Estimates for ideal, clean interfaces

SrMg₂As₂(0001) [P3̄m1]/BaCu₂O₂(100) [I4₁/amd] junction; ML-predicted r2SCAN+rVV10; W_sep: 1.3 J m⁻²